Surrogate-model predictions

Formula, Theory, Remark, Work of interfacial separation [J m-2]
Fm-3m KBr(110) on R-3 CaSnO3(10-14), surrogate r2SCAN+rVV10, -, 0.6
α-Ga(100) with an orthorhombic CoGe₂(111) overlayer, surrogate r2SCAN+rVV10, -, 1.7
P-3m1 PtTe2(0001) on Fm-3m Li2S(110), surrogate r2SCAN+rVV10, this method failed a lab check: work of separation, 0.3
orthorhombic AgCuS(010) with a tetragonal Hf₃Si₂(100) overlayer, surrogate r2SCAN+rVV10, this method failed a lab check: work of separation, 2.8